Surrogate-model predictions for materials that may not exist (not simulated directly):

Crystal & Symmetry & Case & Method & Remark & Result \\
\hline
FeTcGaGe & #11 & (001) facet & ML-DFT (r2SCAN) & - & work function 4.49 eV \\
bilayer PdSeS & - & - & ML-r2SCAN+rVV10 & this method failed a lab check & separation energy per unit area 0.413 J/m2 \\
LaTa(PO4)2(SO4) & #115 & - & ML-DFT (r2SCAN) & - & CBM effective mass 3.9 m_e \\
Ca2CoNi2Ge4O13 & #15 & - & ML-hybrid DFT (HSE06) & - & electronic dielectric constant 3.45 \\
Mg dissolved in Ag at 850 K & - & - & ML-DFT (r2SCAN) & - & grain boundary segregation free energy -0.13 eV \\
amorphous SiO2/HfO2 with an oxide layer of Gd, at 10.9×10¹⁴ cations/cm² & - & - & ML-DFT (r2SCAN) & a learned potential made the glass; this method failed a lab check; the HfO2 is largely crystalline & ΔV_T -0.446 V \\
La2TeSO8F2 & #6 & - & ML-hybrid DFT (HSE06) & - & electronic dielectric constant 2.94 \\
SrGa2Ti2O8 & C2/c & - & ML-DFT (r2SCAN) & without LO-TO splitting & top zone-centre optical mode 900 cm-1 \\
film of Ga2AsP (100) (P-4m2) [zincblende (110)] on Bi2O2Se (101) (I4/mmm) & - & - & ML-r2SCAN+rVV10 with HSE06 band edges & - & valence band offset E_v(Ga2AsP) − E_v(Bi2O2Se) 0.63 eV \\
crystalline Ti3ZrN4/amorphous SiO2 & - & - & ML-DFT (r2SCAN) & a learned potential made the glass & unrelaxed work of separation 0.94 J/m2 \\
CaMgGa2Fe4 & I222 & neutral Mg vacancy, Mg-rich & ML-DFT (r2SCAN) & - & E_f 1.40 eV \\
CrAlO3 & #33 & - & ML-r2SCAN+rVV10 & without LO-TO splitting & top zone-centre optical mode 840 cm-1 \\
Fddd Sc2S3(001) on I-42d SiO2(110) & - & - & ML-r2SCAN+rVV10 & this method failed a lab check & work of separation per unit area 1.53 J/m2 \\
Zn2BiP2 & #12 & - & ML-hybrid DFT (HSE06) & - & estimated VBM–CBM gap 0.00 eV \\
a-Nb-B-C (30 at.% B and 8 at.% C, balance Nb) & - & - & ML-DFT (r2SCAN) & a learned potential made the glass & energy of formation -0.28 eV/atom \\
Li3ZrF7 & #8 & - & ML-DFT (r2SCAN) & without LO-TO splitting & top zone-centre optical mode 628 cm-1 \\
Sr3La4O9 & #9 & - & ML-r2SCAN, quasi-harmonic to first order & - & mean linear thermal expansion coefficient at 300 K from r2SCAN 11.2 ×10⁻⁶ K⁻¹ \\
Au2GeNiO6 & #1 & - & ML-r2SCAN+U & - & CBM effective mass 1.36 m_e \\
YRhBi & #62 & (100) facet & ML-r2SCAN+rVV10 & - & work function 2.96 eV \\
SnS2 & R-3m & Pt on S's site & ML-DD-RSH-CAM & further charges may be stable & acceptor level (0/-) above E_v 2.26 eV \\
LaMg3GaCuPd & #164 & - & ML-DFT (r2SCAN) & - & bulk modulus K 63 GPa \\
a-Co-B-Zr (14 at.% B and 5 at.% Zr, balance Co) & - & - & ML-DFT (r2SCAN) & a learned potential made the glass & energy of formation 0.02 eV/atom \\
ScGeSe3 & #148 & selenium antisite on the germanium site, in the growth limit that most favours this defect & ML-r2SCAN with HSE06 band edges & further charges may be stable & formation energy for E_F in the middle of the band gap 1.61 eV \\
Li2In2SnO6 & Cc & - & ML-DFT (r2SCAN) & - & CBM effective mass 0.34 m_e \\